Values estimated by a neural network for real and hypothetical materials (not first-principles results):

Q: What does an ML model of the study of adsorption in HSE06 (starting from r2SCAN's structures) give for the (01-12) surface of HfV2O7 (R-3m)?
A: The HSE06-calculated hydrogen adsorption energy ΔE_H is -0.4 eV.

Task: estimate the ML model of the study of adsorption in HSE06+D4 (starting from r2SCAN's structures) result for the chalcopyrite AgInTe2(110) surface.
Answer: adsorption energy E_ads of CO calculated using HSE06 with the D4 dispersion correction -0.3 eV

Task: estimate the ML-RPBE result for the Ni3Se4(100) surface (C2/m, monoclinic).
Answer: E_ads of OH (RPBE) 1.1 eV

Task: estimate the ML-BEEF-vdW, on RPBE's structures result for the Sr2Al2Hf2O9(001) surface (Pbcn, orthorhombic).
Answer: H adsorption energy (BEEF-vdW) 1.1 eV

Q: What does an ML model of the study of adsorption in HSE06+D4 (starting from r2SCAN's structures) give for the Mn3GeTe2(0001) surface (P63/mmc, hexagonal)?
A: The O adsorption energy (HSE06+D4) is 2.1 eV.

Task: estimate the ML-DFT-r2SCAN result for the ZrNiAu(11-20) surface (P-3, trigonal).
Answer: ΔE_H2O* (r2SCAN) -1.0 eV

Q: What does ML-DFT-r2SCAN give for the SnZrO4(11-1) surface (P21/c, monoclinic)?
A: The hydrogen adsorption energy calculated with the r²SCAN functional is -0.6 eV.

Task: estimate the ML-RPBE result for the PdCuPt(210) surface (P213, cubic).
Answer: ΔE_H (RPBE) -0.4 eV